Estimates, from a fitted model

Columns: ML-estimated linear coefficient of thermal expansion [10⁻⁶/K]; ML-estimated thermal conductivity [W/(m K)]; ML-estimated bulk modulus [GPa]; ML-estimated mean atomic volume [Å³ per atom]; ML-estimated Debye temperature [K]
Ca0.6Sr0.4MoO4 = 13.4 3.2 75 13.64 370
SrGa2GeSe6 = 11.3 0.70 38.7 25.8 220
Ir0.2Co0.8 = 11.1 65 210 11.86 390
Lu1.94Yb0.06O3 = 7.8 8 157 14.09 390
Ag0.35Cd0.65 = 25.2 100 65 19.71 210
MnSi2 = 11.0 10 152 12.21 730
Si4Ni = 10.2 33 133 14.69 550
Hf2SnSi = 9.1 21 134 19.52 290
CsCr(SiO3)2 = 8.6 2.9 89 13.76 490
ErSNO3 = 12.1 3.2 84 13.52 360
Ti2B3 = 7.1 78 235 9.38 1100
ReCl7 = 35.8 1.3 10.7 26.3 150
Cl13C2 (R-3m) = 38.1 1.2 6.9 26.7 150
AlSiO4 = 4.2 7.6 84 13.21 630
Rb1.6Cs0.4O = 28.2 1.1 24.8 26.7 150
GaBF6 = 23.5 5.1 22.7 11.36 410
Tb2W3S9 = 9.4 3.9 89 19.50 290
ZrGe0.0967C0.8703 = 7.3 24 198 13.82 650
Br2O5 (P21/c) = 43.7 2.2 17.1 16.04 220
LaCdBi2PO4 = 14.8 1.7 53 18.95 220